ScRuSn (space group #139)
functional: ML-r2SCAN
spin polarization of the current: 22 %

Ca9Be3Ni7 (space group P-1)
functional: ML-r2SCAN
spin polarization of the current: 3 %

V3Se2 (space group #113)
functional: ML-r2SCAN
spin polarization of the current: 0 %

NaAlNpS3 (space group #63)
functional: ML-r2SCAN
spin polarization of the current: 93 %